Estimated by a model fitted to DFT

Pm-3m ThRh3(110) on I-42d MgGeAs2(110) by ML-predicted r2SCAN+rVV10 (remark: this method failed a lab check: work of separation) -> W_sep 3.33 J/m²
KErTe2(0001)/RbHoS2(11-20) interface by ML-predicted r2SCAN+rVV10 -> W_sep 0.36 J/m²
YH2(110)/Ni3P(110) interface by ML-predicted r2SCAN+rVV10 -> W_sep 2.11 J/m²
CoSn2(101)/Pd7Se4(010) interface by ML-predicted r2SCAN+rVV10 -> W_sep 2.15 J/m²
ThIr5(0001)/Cr3C(010) interface by ML-predicted r2SCAN+rVV10 -> W_sep 6.81 J/m²
Bi4Se3(0001)/YPt2(100) interface by ML-predicted r2SCAN+rVV10 -> W_sep 1.65 J/m²
PdGe(111)/TaB2(0001) interface by ML-predicted r2SCAN+rVV10 -> W_sep 3.91 J/m²
Ta2Se(001)/AgInTe2(001) interface by ML-predicted r2SCAN+rVV10 (remark: this method failed a lab check: work of separation) -> W_sep 0.3 J/m²